LaCu2/6H-SiC(000-1) metal-semiconductor junction / ML-r2SCAN with HSE06 band edges (remark: this method failed a lab check) / electron barrier height 2.0 eV
HfSi/AlN(0001) metal-semiconductor junction / ML-r2SCAN with HSE06 band edges (remark: this method failed a lab check) / electron barrier height 2.5 eV